{"compound": "BaZnOSe", "space_group": "R3m", "method": "ML-r2SCAN", "optical dielectric constant calculated with r2SCAN": 4.85}
{"compound": "Rb2KGa3F12", "space_group": "R-3m", "method": "ML-HSE06", "high-frequency dielectric constant": 2.00}
{"compound": "CaCN2", "space_group": "R-3m", "method": "ML-r2SCANh", "high-frequency dielectric constant": 3.10}
{"compound": "KNbTe2", "space_group": "P-6m2", "method": "ML-HSE06", "high-frequency dielectric constant": 11.4}
{"compound": "CaY2Te4", "space_group": "Cccm", "method": "ML-HSE06", "high-frequency dielectric constant": 7.50}
{"compound": "K5Tb4Si4O16F", "space_group": "P21/m", "method": "ML-HSE06", "high-frequency dielectric constant": 2.82}
{"compound": "CaHfN2", "space_group": "R-3m", "method": "ML-r2SCANh", "high-frequency dielectric constant": 7.28}
{"compound": "Li2Mg2TlBiP4", "space_group": "P1", "method": "ML-HSE06", "high-frequency dielectric constant": 9.4}
{"compound": "Fr2CsK2Na4As3", "space_group": "P1", "method": "ML-r2SCAN", "optical dielectric constant calculated with r2SCAN": 6.86}
{"compound": "Sr5Hf3Ti2O15", "space_group": "P4212", "method": "ML-r2SCAN", "optical dielectric constant calculated with r2SCAN": 4.50}
{"compound": "RbGdSeS", "space_group": "R3m", "method": "ML-r2SCANh", "high-frequency dielectric constant": 4.65}
{"compound": "CaYO(BO3)", "space_group": "Pnma", "method": "ML-r2SCAN", "high-frequency dielectric constant": 3.11}
{"compound": "Cs2CdSiTe2Se2", "space_group": "Fmm2", "method": "ML-r2SCANh", "high-frequency dielectric constant": 4.61}
{"compound": "NaGa(CO3)2", "space_group": "R-3", "method": "ML-HSE06, on the structure from r2SCAN", "high-frequency dielectric constant (HSE06)": 2.63}
{"compound": "BaI2", "space_group": "P-3m1", "method": "ML-HSE06", "high-frequency dielectric constant": 3.36}
{"compound": "Cs2LaLuS4", "space_group": "P-3m1", "method": "ML-r2SCAN and r2SCAN+rVV10", "high-frequency dielectric constant": 4.62}
{"compound": "Sr4NiGe3Te4O24", "space_group": "P4mm", "method": "ML-r2SCANh", "high-frequency dielectric constant": 3.76}
{"compound": "TlAlP2S6", "space_group": "P1", "method": "ML-HSE06", "high-frequency dielectric constant": 5.27}
{"compound": "BaNbO2N", "space_group": "P31", "method": "ML-r2SCAN+U and HSE06", "high-frequency dielectric constant": 5.63}
{"compound": "ordered In0.4Ga0.6As", "space_group": "I-4m2", "method": "ML-r2SCANh", "high-frequency dielectric constant": 11.2}
{"compound": "Cd2HfO4", "space_group": "I4/m", "method": "ML-r2SCANh", "high-frequency dielectric constant": 3.81}
{"compound": "Ba3Lu2Zn5O11", "space_group": "F-43m", "method": "ML-r2SCAN", "optical dielectric constant calculated with r2SCAN": 4.04}
{"compound": "MgFeAl4O8", "space_group": "Cm", "method": "ML-HSE06", "high-frequency dielectric constant": 3.15}
{"compound": "Tl3AsSe3", "space_group": "R3m", "method": "ML-HSE06", "high-frequency dielectric constant": 10.0}
{"compound": "ZnCdSi5Sb4P4", "space_group": "I-4", "method": "ML-r2SCAN and r2SCAN+rVV10", "high-frequency dielectric constant": 12.5}
{"compound": "Fe3Sb4O6Cl6", "space_group": "R3m", "method": "ML-HSE06", "high-frequency dielectric constant": 3.88}
{"compound": "Cd2SiSn6Ge3S16", "space_group": "P4/mmm", "method": "ML-r2SCAN", "optical dielectric constant calculated with r2SCAN": 8.9}
{"compound": "BaNb2Sb2Te6H2S2", "space_group": "P1", "method": "ML-r2SCANh", "high-frequency dielectric constant": 11.8}
{"compound": "CaCrSnP3S8", "space_group": "I-42m", "method": "ML-r2SCAN+U and HSE06", "high-frequency dielectric constant": 6.07}
{"compound": "Ca2InNiO6", "space_group": "P21/c", "method": "ML-r2SCAN and HSE06", "high-frequency dielectric constant": 6.46}
{"compound": "Tm2O3", "space_group": "Ia-3", "method": "ML-HSE06", "high-frequency dielectric constant": 3.56}
{"compound": "Ba4Bi2O9", "space_group": "Pnma", "method": "ML-r2SCAN", "high-frequency dielectric constant": 4.34}